Surrogate-model predictions

{"compound": "HfO2", "space_group": "Pca21", "system": "N on O's site next to Si on O's site", "method": "estimated HSE06 hybrid DFT", "binding energy Eb (n-type limit, EF = Ec, positive means attraction) [eV]": -0.24}